Estimates, from a fitted model

For each compound: ML-estimated band gap [eV]; ML-estimated relative permittivity
Rb3Sb0.8Y1.2Cl9 3.61 10
Cs2Cd(SeS3)2 2.37 8
erbium indium oxide ErInO3 3.72 12
magnesium iron tungsten oxide MgFe2WO6 1.69 17
rubidium magnesium niobium oxide RbMg2Nb3O10 3.72 26
gadolinium indium oxide GdIn2O4 3.36 14
lithium titanium silver telluride LiTiAg3Te4 1.36 9
YKSO5 6.73 8
V2SiO7 2.66 10
CuBr0.9Cl0.1 2.95 7.3
thallium indium tin selenide Tl0.8In0.7Sn0.3Se2 1.68 23
potassium aluminum iron oxide K2AlFeO4 3.35 9
Si2Ag2Hg3S8 2.34 14
SnCr2O3Cl2 [P31m] 1.97 14
Zn0.85S0.89Ga0.11P0.15 2.75 9
Cs0.3Tl0.7SbTe2 0.42 110